## La4ScBi3Se3S9 (P2/m), P on Se's site, in the growth that favours it most
ML-r2SCAN+rVV10 with HSE06 band edges results
remark: further charges may be stable
midgap formation energy: 1.00 eV